A fitted model's guesses for materials that may not exist:

BaLa3Zn2 (space group Pm-3m)
functional: ML-r2SCAN meta-GGA
resistivity ρ at 300 K: 110 μΩ-cm

CsHoZnTe3 (space group Cmcm), Mg on Ho's site
functional: ML-HSE06 hybrid DFT
remark: further charges may be stable; 4f levels left out
trap level E$_t$ − E$_v$ (0/−1): 0.19 eV

crystalline Sr$_3$TiN$_4$ on a ZrO$_2$ substrate, with 2 O/nm² at the interface
functional: ML-r2SCAN meta-GGA
remark: a learned potential made the glass; this method failed a lab check
WF_eff: 3.60 eV

Ti$_3$O on a SiO$_2$ substrate
functional: ML-r2SCAN meta-GGA
remark: a learned potential made the glass; this method failed a lab check
WF_eff: 3.74 eV

orthorhombic Dy$_2$Cr$_3$O$_7$ (space group Pnnm, No. 58)
functional: ML-r2SCAN meta-GGA
remark: 4f levels left out
predicted band gap: 1.22 eV

monoclinic Bi$_2$O(SO$_4$) (space group C2/m, No. 12), point defect Ga$_{i}$
functional: an ML model of the study of a defect (r²SCAN, against HSE06's band edges, with one trapped carrier's self-interaction removed)
remark: further charges may be stable
E$_f$(defect) at E$_F$ = (E$_V$ + E$_C$)/2 for the most favorable chemical potentials: 2.62 eV

monoclinic Ca$_{13}$Zn$_2$Sn$_3$Se$_{15}$S$_3$ (space group Cc, No. 9)
functional: ML-r²SCAN and r²SCAN+rVV10
electronic dielectric constant: 6.86

Fe(110)/cubic GeTe(110)
functional: ML-r²SCAN+rVV10 with HSE06 band edges
remark: this method failed a lab check
barrier height Φ$_{Bn}$: 0.24 eV